ML estimates for possibly hypothetical materials (not simulated directly)

Calculations on anhydrous calcium sulfate (CaSO<sub>4</sub>) [P6<sub>3</sub>mc, no. 186] with ML-r2SCAN+U yield a shear modulus G of 21.7 GPa. Calculations on P on S's site in WS2 [P63/mmc] with ML-r2SCAN+rVV10 with HSE06 band edges (remark: further charges may be stable) yield a (0/−1) charge transition level above the VBM of 0.07 eV.